At the ML-HSE level, a (10-1) slab of Al5Ca2F19 (P2_1/m) (from the bulk band edges) shows a VBM depth below vacuum of 11.2 eV. According to ML-HSE, a (0001) slab of NdKSe2 (R-3m) (from the bulk band edges) (remark: 4f levels left out) has a VBM depth below vacuum of 2.6 eV. At the ML-r2SCAN+U level, a (102) slab of Hg3Co2Dy4Ba2O14 (P2_1) (from the bulk band edges) (remark: 4f levels left out) shows a VBM depth below vacuum of 5.1 eV. At the ML-r2SCAN+U level, the (20-1) surface of BeGa2O4 (P21/m) (from the bulk band edges) shows a VBM depth below vacuum of 7.5 eV. According to ML-r2SCAN+rVV10, the (100) surface of RbTlIn2Se4 (I422) (from the bulk band edges) has a VBM depth below vacuum of 6.0 eV. According to ML-r²SCAN, a (021) slab of Fe2BeHfSr2RaS9 (Cmc2_1) (from the bulk band edges) has a VBM depth below vacuum of 5.8 eV. At the ML-r²SCAN level, a (41-50) slab of RhSc3S6 (R-3) (from the bulk band edges) shows a VBM depth below vacuum of 5.9 eV. According to ML-r²SCAN, a (0001) slab of GaLiO2 (R-3m) (from the bulk band edges) has a VBM depth below vacuum of 4.1 eV. At the ML-HSE level, the (110) surface of K4Ge9O20 (I41/a) (from the bulk band edges) shows a VBM depth below vacuum of 7.5 eV. At the ML-HSE level, a (010) slab of MoCo15Sr2K8O34 (P2_1/c) (from the bulk band edges) shows a VBM depth below vacuum of 5.0 eV. According to ML-r²SCAN, a (10-1) slab of Nb2NiO6 (C2/m) (from the bulk band edges) has a VBM depth below vacuum of 7.4 eV. According to ML-r²SCAN, the (100) surface of As2Se2S (Pnma) (from the bulk band edges) has a VBM depth below vacuum of 5.3 eV.